crystal & space group & functional & high-frequency dielectric constant \\
\hline
GaHfSbO$_{6}$ & P4$_{2}$nm, No. 102 & ML-DFT-r2SCAN & 4.2 \\
Cr$_{2}$W$_{3}$SeSN$_{6}$O$_{22}$ & I-4, No. 82 & ML-HSE06+D3 & 3.4 \\
Zn$_{7}$P$_{10}$ & Fdd2, No. 43 & ML-r2SCAN and r2SCAN+rVV10 & 11 \\
KOH·H$_{2}$O & P2$_{1}$/c, No. 14 & ML-DFT-HSE06 & 2.2 \\